Please note that all values here are machine-learned estimates of the indicated method's results, not actual calculations or measurements. Some random noise has been added.

For In(101) on Nb-ended aluminium diboride-type NbB2(0001) with 4.0e14 F atoms per square centimetre where the two meet (remark: this method has passed no lab check, and failed one on pairs that react), the estimated r2SCAN+rVV10 work of separation (relaxed separated slabs minus the joined interface, per unit area, with the impurity on its preferred side) is 2.3 J/m2.
Checked the estimated r2SCAN film-substrate work of separation (including relaxation, with the impurity remaining on the surface where it is more stable) for Ni(111) bonded to Ga2O3(0001) (corundum structure) with a sheet density of 9.3e14 F atoms per cm² in between (remark: not checked against measurements) and got 0.5 J/m².
Entry for a layer of Mg(0001) on a substrate of ZrC(001) (rock salt structure) with H at a coverage of 2/3 ML sandwiched between them (remark: this method has passed no lab check, and failed one on pairs that react): estimated r2SCAN+rVV10 impurity-modified work of separation = 1.4 J/m2.
Here the work of separation (relaxed, with the impurity staying on whichever surface gives the lower energy) for W(110) on N-ended tungsten carbide-type TaN(10-12) with H at a dose of 2.3e14 cm^-2 trapped beneath the film (remark: this method has passed no lab check, and failed one on pairs that react) is given by estimated r2SCAN+rVV10 as 3.6 J/m².
For the impurity-modified work of separation for Ag(001) on ζ-Fe2N-type Mo2C(111) with Cl at a dose of 5.1e14 cm^-2 between them (remark: not checked against measurements), the estimated r2SCAN value is 0.2 J/m2.
The estimated r2SCAN+rVV10 functional places the work of separation after relaxation for Cr(110) on sinoite-type Si2N2O(010) with S at an areal density of 2.3 nm^-2 trapped beneath the film (remark: this method failed its lab check) at 2.0 J/m².
Evaluating the relaxed film-substrate work of separation for Cu(111) in contact with rutile-type SnO2(101) across an interface containing 12.3 atoms/nm² of Cl (remark: not checked against measurements) with estimated r2SCAN gives about 0.41 J/m².
Checked the estimated r2SCAN relaxed separation energy per unit area for Ni(001)/YF3(111) (β-YF3 structure) with 5.0 atoms of Cr per square nanometre between film and substrate (remark: not checked against measurements) and got about 0.9 J/m².
Turning to spinel-type MgAl2O4(001) coated with Sc(0001), with 1.60 ML of C at the boundary (remark: not checked against measurements), the estimated r2SCAN relaxed work of separation amounts to 0.8 J/m2.
Density functional theory with estimated r2SCAN+rVV10 puts the relaxed work of adhesion for Ag(111) bonded to α-MoB-type MoB(112) with 5.2 N atoms per square nanometre in between (remark: this method has passed no lab check, and failed one on pairs that react) at 1.28 J/m2.
According to estimated r2SCAN, the interfacial work of separation for the interface between Ir(001) and lithium niobate-type LiTaO3(10-10) containing N at 7.1 atoms per nm² (remark: not checked against measurements) equals 0.3 J/m2.
In estimated r2SCAN+rVV10, the interfacial work of separation (both surfaces relaxed, impurity retained by the one that binds it more strongly) associated with ε-TaN-type TaN(10-11) covered first with B at 4.8 atoms per nm² and then with TiN(001) (remark: this method has passed no lab check, and failed one on pairs that react) is about 2.6 J/m2.
